Machine-learning estimates, not calculations

cubic GaAs, complex of substitutional Fe on the Ga sublattice and substitutional Re on the Ga sublattice by estimated HSE06 -> stabilization energy of the pair in Fe_Ga(0) + Re_Ga(+1) → Fe_Ga–Re_Ga(+1) 0.41 eV
α-quartz SiO2, Si on O's site next to a vacancy of Si by surrogate HSE06 -> binding energy of the pair in charge state +1 10.75 eV
cubic BN, Mn_B substitution paired with a Li atom at an interstitial site by ML-predicted HSE06 -> binding energy in the neutral charge state 4.34 eV
β-Ga2O3, Fe on Ga's site next to Sr on Ga's site by ML-estimated HSE06 -> energy gain upon Fe_Ga(+1) + Sr_Ga(0) → Fe_Ga–Sr_Ga(+1) 0.55 eV
monoclinic HfO2 (P21/c), single Fe interstitial adjacent to a single H interstitial by surrogate HSE06 -> binding energy (positive if they attract) (Fermi level at the host's own trapped hole's level) -1.2 eV
bixbyite In2O3 (Ia-3), sulfur on the oxygen site beside a niobium atom occupying an indium site by surrogate HSE06 -> binding energy (positive if they attract) (between neutral defects) -0.07 eV
wurtzite GaN (P63mc), Cd on Ga's site next to Hf on Ga's site by ML-HSE06 -> binding energy (positive if they attract) (Cd_Ga(-1) + Hf_Ga(+1) → Cd_Ga–Hf_Ga(0)) 0.56 eV
α-Al2O3, complex of a chlorine atom occupying an oxygen site and niobium in place of one aluminum atom by ML-HSE06 -> complex binding energy, Cl_O(+1) + Nb_Al(-2) → Cl_O–Nb_Al(-1) 1.9 eV